Values estimated by a neural network:

formula & symmetry & functional & quasi-static Q$_{LSPR}$ (−ε$_{1}$/ε$_{2}$) at 633 nm \\
\hline
Ac7Mg3N2 & Cmmm & ML-r²SCAN & 0.45 \\
SrIn2Ga2 & I4/mmm & ML-r²SCAN & 0.06 \\